Surrogate-model predictions for materials that may not exist (not simulated directly)

Ca6Mn3As9Ir8Pd4 (Cm) was studied in ML-r²SCAN, where its shear modulus equals 46 GPa.

a-Al2O3 with an Ir3W metal gate was studied in ML-r²SCAN (remark: a learned potential made the glass; this method failed a lab check), where its effective work function equals 4.8 eV.

Within ML-GGA-PBEsol, cubic CoPdSi6 (Fm-3m) is found to have a formation energy of -0.2 eV/atom.

the TaNi3/GaN(000-1) metal-semiconductor junction was studied in ML-r²SCAN, where its interface energy equals 2.0 J/m².

the BaNbO3(110)/SrGa4O7(110) interface was studied in ML-r2SCAN+rVV10 with HSE06 band edges (remark: this method failed a lab check), where its electron barrier equals 0.2 eV.

PtS2 monolayer contacted by As(0001) was studied in ML-r2SCAN+rVV10, where its unrelaxed work of separation equals 0.3 J/m².

Within ML-r²SCAN, amorphous 68.2ZnO-18.2SnO₂-9.1Al₂O₃-4.5Ga₂O₃ (mol%) (remark: a learned potential made the glass) is found to have a static dielectric constant of 13.

Within ML-r²SCAN, the (010) surface of Ta2Ti2In2Te3Se9 (Pna21) is found to have an ionization energy of 5.5 eV.

rhombohedral CBBF (CsBe2(BO3)F2) (R32) was studied in ML-r²SCAN (remark: without LO-TO splitting), where its highest zone-center phonon frequency equals 1279 cm-1.

monoclinic C12H12Cl2CoP2 (C2/c) was studied in ML-r2SCAN+rVV10, where its mean electron effective mass equals 15 m_e.

Within ML-r²SCAN, monoclinic Co15GeB16 (Cm) is found to have a bulk modulus of 287 GPa.

The Pd_i defect in monoclinic Be7HgPo6Te2 (C2) was studied in an ML model of the study of a defect (r2SCAN, against HSE06's band edges) (remark: further charges may be stable), where its defect's formation energy in mid-gap, under the growth that favours it equals 1.5 eV.